Calculated results with some random noise added

formula, symmetry, system, functional, remark, result
monoclinic zirconium oxide, "P2₁/c, no. 14", La_Zr–Mg_Zr center, approximate HSE06, the host may rearrange around La_Zr–Mg_Zr(0), "E_b (neutral defects, energy cost of separating the pair) 0.66 eV"
MgO, Fm-3m, Li on Mg's site next to N on O's site, approximate HSE06, -, "E_b (neutral defects, energy cost of separating the pair) 1.47 eV"
4H-carborundum, -, Cl_C–Si_C center, approximate HSE06, -, "E_b (Fermi energy at the valence band edge, energy cost of separating the pair) -0.43 eV"
baddeleyite-type hafnium dioxide, -, S_O–Ta_Hf center, approximate HSE06, the host may rearrange around S_O–Ta_Hf(+7); S_O–Ta_Hf(+7) may not be converged; the host may rearrange around S_O(+6); S_O(+6) may not be converged; a level of S_O–Ta_Hf may be missing, "E_b (S_O⁶⁺ + Ta_Hf⁺ ⇌ (S_O-Ta_Hf)⁷⁺, energy cost of separating the pair) -1.26 eV"